Predictions of a model fitted to DFT for known or invented materials (not calculations)

## FeCaO₂ (space group Pmn2₁), temperature: 300
ML-r²SCAN results
lattice contribution to the thermal conductivity at 300 K (directional average, single isotope per element, r2SCAN + BTE): 7.4 W m⁻¹ K⁻¹

## BiVSc₂O₇ (space group C2/c)
ML-r²SCAN results
lattice contribution to the thermal conductivity at 300 K (directional average, single isotope per element, r2SCAN + BTE): 1.83 W m⁻¹ K⁻¹